# ML estimates for materials that may not exist (not simulated directly)

ML-r2SCAN run on Ba3ZnAl4 in P6_3mc finished: intraband plasma frequency = 2.01 eV
ML-r2SCAN+rVV10 run on hexagonal PtSb(10-10)/orthorhombic Ca2Al2O5(110) interface (remark: this method failed a lab check) finished: ideal work of separation (W_sep) = 0.84 J m⁻²
ML-r2SCAN+rVV10 run on bilayer GaSiTe (remark: this method failed a lab check) finished: work of adhesion (W_ad) = 0.255 J m⁻²
ML-r2SCAN+rVV10 run on orthorhombic OsP2(101)/tetragonal LuVO4(100) interface (remark: this method failed a lab check) finished: ideal work of separation (W_sep) = 1.02 J m⁻²